compound & symmetry & system & functional & remark & result \\
\hline
SiTiOxNy glass (Si:Ti = 90:10, O:N = 79:21) & - & - & ML-r2SCAN+rVV10 & a learned potential made the glass & mass density ρm 2.56 g cm⁻³ \\
YSF & P42/mmc, tetragonal & (101) face & ML-r²SCAN & - & IP 6.33 eV \\
RbBaY2CuO5 & P-3, trigonal & - & ML-r2SCAN+rVV10 & - & predicted band-gap energy 2.59 eV \\
SrCd2 & Pmm2, orthorhombic & (102) face & ML-RPBE & - & nitrogen adsorption energy calculated with the RPBE functional 0.39 eV \\
ThCu2Bi2 & Pnma, orthorhombic & - & ML-r2SCAN+rVV10 & - & predicted band-gap energy 0.00 eV \\
LaRhIrSi2 & I-4m2, tetragonal & - & ML-r²SCAN & - & modulus of rigidity 91 GPa \\
BaSnOF4 & Pca21, orthorhombic & - & ML-HSE06 & - & predicted band-gap energy 5.17 eV \\
SnSe & Pnma & Li on Sn's site & ML-DD-RSH-CAM & further charges may be stable & trap level Et − Ev (0/-1) 0.00 eV \\